Estimates for ideal, clean interfaces

According to ML-predicted r2SCAN+rVV10, Na(110) on Th(110) has an ideal work of separation of 0.9 J m⁻².
According to ML-predicted r2SCAN+rVV10, ThO2(111) on Mg2Si(111) has an ideal work of separation of 0.6 J m⁻².
According to ML-predicted r2SCAN+rVV10, Pt(110) on RbLuSe2(11-20) (remark: this method failed a lab check: work of separation) has an ideal work of separation of 1.7 J m⁻².
At the ML-predicted r2SCAN+rVV10 level, BaGeF6(11-20) on CuAlS2(101) shows an ideal work of separation of 0.4 J m⁻².
According to ML-predicted r2SCAN+rVV10, CoGe(100) on CoSn2(101) has an ideal work of separation of 2.2 J m⁻².
According to ML-predicted r2SCAN+rVV10, CuTe(001) on Y2BiO2(001) has an ideal work of separation of 2.1 J m⁻².
According to ML-predicted r2SCAN+rVV10, Fm-3m NbC(100) on I4/mmm KrF2(112) (remark: this method failed a lab check: work of separation) has an ideal work of separation of 2.8 J m⁻².
According to ML-predicted r2SCAN+rVV10, Nb3B4(101) on Pt(110) has an ideal work of separation of 5.4 J m⁻².
At the ML-predicted r2SCAN+rVV10 level, Ta3S2(010) on V2B3(010) shows an ideal work of separation of 1.9 J m⁻².
According to ML-predicted r2SCAN+rVV10, CuPd(110)/Ti-ended Ti2AlN(0001) (211 MAX type) (remark: this method has passed no lab check, and failed one on pairs that react) has an ideal work of separation of 5 J m⁻².
At the ML-predicted r2SCAN+rVV10 level, ThRh3(100) on HfRu(100) shows an ideal work of separation of 6 J m⁻².
At the ML-predicted r2SCAN+rVV10 level, Lu(10-11) on trigonal Pr2O3(0001) (remark: this method failed a lab check: work of separation) shows an ideal work of separation of 1.9 J m⁻².